Estimated by a model fitted to DFT

With estimated r2SCAN+rVV10, we obtain for Pm-3m TmIn3(110) on F-43m AlSb(110) (remark: this method failed a lab check: work of separation) a work of separation W_sep of 1.6 J/m².
Calculations on I-43m Ca4Al6O13(100) on Pnma ThS2(100) with estimated r2SCAN+rVV10 yield a work of separation W_sep of 0.9 J/m².
With estimated r2SCAN+rVV10, we obtain for Cu(111) in contact with B-ended Ta2B(001) (remark: this method has passed no lab check, and failed one on pairs that react) a work of separation W_sep of 3.7 J/m².
With estimated r2SCAN+rVV10, we obtain for NbB2(10-11) [P6/mmm] on a NbRu(101) [P4/mmm] substrate a work of separation W_sep of 4.3 J/m².
Calculations on F-43m SiC(100) on P-4m2 CdZnTe2(100) [zincblende (110)] with estimated r2SCAN+rVV10 yield a work of separation W_sep of 2.3 J/m².
With estimated r2SCAN+rVV10, we obtain for Fm-3m HfN(100) on I4/mcm W5Si3(100) a work of separation W_sep of 2 J/m².
With estimated r2SCAN+rVV10, we obtain for P213 PtAl(110) on F-43m SiGe(110) (remark: this method failed a lab check: work of separation) a work of separation W_sep of 2.7 J/m².
With estimated r2SCAN+rVV10, we obtain for TaN(100) [Fm-3m] on a Ba2ZnSb2(010) [Ibam] substrate (remark: this method failed a lab check: work of separation) a work of separation W_sep of 1 J/m².